Estimates for ideal, clean interfaces

| crystal | functional | remark | work of separation [J/m²] |
|---|---|---|---|
| cubic NbO(100) with a trigonal Ta2C(10-10) overlayer | ML-estimated r2SCAN+rVV10 | - | 5.2 |
| F-43m BeS(100) on Aea2 Si2CN4(100) | ML-estimated r2SCAN+rVV10 | - | 1.63 |
| cubic Rb2Se(111) with a cubic YPt3(111) overlayer | ML-estimated r2SCAN+rVV10 | this method failed a lab check: work of separation | 0.98 |
| tetragonal BaS3(100) with a cubic GaAs(111)A overlayer | ML-estimated r2SCAN+rVV10 | - | 0.99 |
| Pm-3m NiAl(110) on P42/mnm Bi2MgO6(110) | ML-estimated r2SCAN+rVV10 | this method failed a lab check: work of separation | 5.68 |
| tetragonal ThOS(001) with an oP10-CrB4(100) overlayer | ML-estimated r2SCAN+rVV10 | this method failed a lab check: work of separation | 2.39 |
| cubic CsHgF3(100) with a monoclinic Pd7Se2(10-1) overlayer | ML-estimated r2SCAN+rVV10 | this method failed a lab check: work of separation | 1.3 |
| tetragonal YB4(001) with a tetragonal Mn2Au(001) overlayer | ML-estimated r2SCAN+rVV10 | - | 3.7 |